Estimates for ideal, clean interfaces

estimated r2SCAN+rVV10 run on Pm-3m TiRu(110) on R-3c LaCuO3(01-12) finished: work of separation = 6.56 J/m²
estimated r2SCAN+rVV10 run on cubic Li₂S(111)/trigonal MgAl₂C₂(0001) interface finished: work of separation = 0.42 J/m²
estimated r2SCAN+rVV10 run on L12 HfIr₃(111)/trigonal SiTe₂(0001) interface finished: work of separation = 2.44 J/m²
estimated r2SCAN+rVV10 run on cubic Mo₃Ge(100)/rhombohedral InSe(0001) interface (remark: this method failed a lab check: work of separation) finished: work of separation = 1.74 J/m²
estimated r2SCAN+rVV10 run on P63/mmc InSe(0001) on P63/mmc Zr2N2S(0001) finished: work of separation = 0.29 J/m²
estimated r2SCAN+rVV10 run on fcc Pt(111)/orthorhombic PtGe₂(101) interface finished: work of separation = 3.17 J/m²
estimated r2SCAN+rVV10 run on cubic AlP(111)A/cubic CeO₂(111) interface finished: work of separation = 2.1 J/m²
estimated r2SCAN+rVV10 run on P-3m1 PtSe2(0001) on P-3m1 Li2CeP2(0001) (remark: this method failed a lab check: work of separation) finished: work of separation = 0.49 J/m²